| Crystal | Symmetry | System | Functional | Remark | Ionization potential [eV] |
|---|---|---|---|---|---|
| Nd₂Ca₃As₄ | #58 | (100) facet, from the bulk band edges | ML-HSE06 hybrid DFT | 4f levels left out | 3.54 |
| CuDy₂B₈O₁₆ | #14 | (100) facet, from the bulk band edges | ML-r2SCAN meta-GGA | 4f levels left out | 7.03 |
| YCa₂SbO₆ | #7 | (010) facet, from the bulk band edges | ML-r2SCAN meta-GGA | - | 6.70 |
| V2MoO7 | P21 | (001) surface, from the bulk band edges | ML-HSE06 hybrid DFT | - | 7.84 |
| Tl2Mg2S5 | P-3m1 | (01-11) surface, from the bulk band edges | ML-r2SCAN+rVV10 | - | 5.76 |
| Hf2Ti2SiO10 | Cmcm | (111) surface, from the bulk band edges | ML-HSE06 hybrid DFT | - | 8.12 |
| Hg2GeSO3 | Cm | (010) surface, from the bulk band edges | ML-HSE06 hybrid DFT | - | 7.24 |
| SnCd₄Mg₁₀Te₁₆ | #28 | (010) facet, from the bulk band edges | ML-HSE06 hybrid DFT | - | 5.85 |
| Fe₃N₃H₂ | #1 | (101) facet, from the bulk band edges | ML-HSE06 hybrid DFT | - | 5.10 |
| LaGeSbO₆ | #163 | (112̄0) facet, from the bulk band edges | ML-r2SCAN meta-GGA | - | 7.75 |
| gadolinium oxide (Gd₂O₃) | #62 | (101) facet, from the bulk band edges | ML-HSE06 hybrid DFT | - | 6.13 |
| TlMg₄Cs₃Te₄F₄ | #111 | (001) facet, from the bulk band edges | ML-r2SCAN meta-GGA | - | 2.78 |
| Ba₃Sb₂P₄ | #2 | (221) facet, from the bulk band edges | ML-r2SCAN+rVV10 | - | 3.59 |
| Bi₂Ga₃Al₂₅Sb₂₆ | #16 | (110) facet, from the bulk band edges | ML-r2SCAN meta-GGA | - | 4.87 |
| GdO₂H₂Cl | #11 | (101̄) facet, from the bulk band edges | ML-r2SCAN+rVV10 | - | 7.07 |
| zinc silicon nitride (ZnSiN₂) | #14 | (100) facet, from the bulk band edges | ML-HSE06 hybrid DFT | - | 6.07 |
| BaS | Fm-3m | (210) surface, from the bulk band edges | ML-HSE06 hybrid DFT | - | 4.96 |
| antimony sulfate (Sb₂(SO₄)₃) | #167 | (112̄0) facet, from the bulk band edges | ML-r2SCAN meta-GGA | - | 8.35 |
| Ti₂HfO₆ | #15 | (110) facet, from the bulk band edges | ML-r2SCAN+U | - | 7.62 |
| AsP | #198 | (110) facet, from the bulk band edges | ML-HSE06 hybrid DFT | - | 5.55 |
| BeMg₂N₂ | #139 | (101) facet, from the bulk band edges | ML-HSE06 hybrid DFT | - | 4.14 |
| Sr6Te2Se3O | C2/m | (101) surface, from the bulk band edges | ML-r2SCAN+rVV10 | - | 4.36 |
| lead manganite (PbMnO₃) | #186 | (101̄0) facet, from the bulk band edges | ML-HSE06 hybrid DFT | - | 5.66 |
| SnMnO₂S | #99 | (100) facet, from the bulk band edges | ML-HSE06 hybrid DFT | - | 6.01 |
| CaWO4 | I41/amd | (210) surface, from the bulk band edges | ML-r2SCAN meta-GGA | - | 8.18 |
| nickel metasilicate (NiSiO₃) | #167 | (022̄1) facet, from the bulk band edges | ML-HSE06 hybrid DFT | - | 8.42 |
| MnNa₆Se₄ | #186 | (101̄0) facet, from the bulk band edges | ML-HSE06 hybrid DFT | - | 3.93 |
| MgNaBO₃ | #14 | (010) facet, from the bulk band edges | ML-HSE06 hybrid DFT | - | 6.63 |
| La₂Na₂SeSO₂ | #81 | (100) facet, from the bulk band edges | ML-r2SCAN meta-GGA | - | 4.24 |
| PtY₂BaO₅ | #127 | (101) facet, from the bulk band edges | ML-r2SCAN meta-GGA | - | 4.08 |
| Mo₃CuFeCa₄SO₁₁ | #2 | (101̄) facet, from the bulk band edges | ML-HSE06 hybrid DFT | - | 3.85 |
| Ta₂RuO₇ | #15 | (100) facet, from the bulk band edges | ML-HSE06 hybrid DFT | - | 7.51 |